Machine-learning estimates, not calculations

W(110) in contact with PdCoO$_{2}$(01−12); ML-predicted r2SCAN+rVV10 (remark: this method has passed no lab check, and failed one on pairs that react); work of separation W$_{sep}$ 3.6 J m-2
cubic GaAs(111)B/orthorhombic La$_{4}$O$_{4}$Se$_{3}$(100); ML-predicted r2SCAN+rVV10; work of separation W$_{sep}$ 0.74 J m-2
tetragonal Hf$_{5}$Te$_{4}$(110)/cubic LaZn(100); ML-predicted r2SCAN+rVV10; work of separation W$_{sep}$ 1.49 J m-2
fcc Cu(100)/orthorhombic Ti$_{9}$Se$_{2}$(010); ML-predicted r2SCAN+rVV10; work of separation W$_{sep}$ 2.62 J m-2